crystal	space group	case	theory	remark	result
monoclinic SrHfNb2Si2O12	#14	at 300 K	ML-r2SCAN	-	tunnelling contribution as a percentage of thermal conductivity 27.9
tetragonal CoSn2F6	#137	-	ML-HSE06	-	below-bandgap Fresnel reflectance 0.073
monoclinic Na2GeP2O7	#15	-	ML-r2SCAN	-	birefringence δ 0.059
cubic Fe6ScGa	#200	-	ML-r2SCAN	-	spin wave (SW) bandwidth W_SW 505 meV
Sn2O3	P21/c	-	ML-r2SCAN	-	gap to the next-higher conduction band 0.11 eV
tetragonal Ca2BaAg	#123	-	ML-r2SCAN	-	bandwidth of hyperbolic dispersion 0.000 eV
LaMgMnSnO6	Pc	-	ML-r²SCAN+U	-	mean vibrational frequency 341 cm⁻¹
monoclinic La2Co	#12	-	ML-r2SCAN	-	plasma frequency along the direction where it is highest 3.05 eV
monoclinic FeAu2AlO6	#15	-	ML-r2SCAN	-	mean-field ordering temperature 209 K
monoclinic HfZr2N4	#12	-	ML-r2SCAN	-	total intensity of the IR-active modes 17746 km/mol
cubic Ga8Sb7N	#216	-	ML-r2SCAN	-	lattice vibrational free energy at 298 K -31 meV/atom
melt-quenched amorphous Si61As22Te12In5	-	-	ML-r²SCAN+rVV10	a learned potential made the glass	mean coordination number (MCN) 3.7